Surrogate-model predictions

Calculations on a LaGa₂(0001)/Nb₅Te₄(110) stack with estimated r²SCAN+rVV10 yield an interfacial work of separation of 1.5 J/m2. Calculations on I-4 Zr3Te(110) on C2/m Nb6C5(110) with estimated r²SCAN+rVV10 yield an interfacial work of separation of 4.9 J/m2. Calculations on a TaAs(101)/Bi(011̄2) stack with estimated r²SCAN+rVV10 yield an interfacial work of separation of 1.6 J/m2. Calculations on a Mo₂B(001)/CuS₂(110) stack with estimated r²SCAN+rVV10 yield an interfacial work of separation of 4.1 J/m2. With estimated r²SCAN+rVV10, we obtain for an YbHg(110)/PdCu₃(111) stack an interfacial work of separation of 2.7 J/m2. Calculations on a TaO₂(100)/Na₂O(111) stack with estimated r²SCAN+rVV10 (remark: this method failed a lab check: work of separation) yield an interfacial work of separation of 0.4 J/m2. With estimated r²SCAN+rVV10, we obtain for an YbHg(110)/Cu₂ZnSnS₄(100) stack (remark: this method failed a lab check: work of separation) an interfacial work of separation of 2 J/m2. Calculations on a δ-NbN(100)/TiAl₃(001) stack with estimated r²SCAN+rVV10 yield an interfacial work of separation of 2.3 J/m2. With estimated r²SCAN+rVV10, we obtain for Pm-3m TiRe(111) on Im-3m Na(111) an interfacial work of separation of 1.6 J/m2. With estimated r²SCAN+rVV10, we obtain for R-3m LiPb(11-20) on I23 Bi12SiO20(110) (remark: this method failed a lab check: work of separation) an interfacial work of separation of 1 J/m2. With estimated r²SCAN+rVV10, we obtain for an AlTi₄N₃(0001)/c-BN(111)B stack (remark: this method failed a lab check: work of separation) an interfacial work of separation of 3.8 J/m2. With estimated r²SCAN+rVV10, we obtain for Pm-3m MgPd(100) on F-43m SiGe(110) (remark: this method failed a lab check: work of separation) an interfacial work of separation of 2.7 J/m2.